Surrogate-model predictions

hexagonal WC(10-11)/tetragonal Ga2AsP(100) [zincblende (110)] was studied in ML-r2SCAN+rVV10 (remark: this method failed a lab check: work of separation), where its interface separation energy equals 2.4 J/m².
Within ML-r2SCAN+rVV10, cubic LuPd(110)/2H-AgAlO2(10-10) (remark: this method failed a lab check: work of separation) is found to have an interface separation energy of 2 J/m².
tetragonal Hf2Si(211)/hexagonal CaAgP(10-10) was studied in ML-r2SCAN+rVV10 (remark: this method failed a lab check: work of separation), where its interface separation energy equals 2.7 J/m².
tetragonal Zr5Te4(100)/fcc Pt(110) was studied in ML-r2SCAN+rVV10, where its interface separation energy equals 3.6 J/m².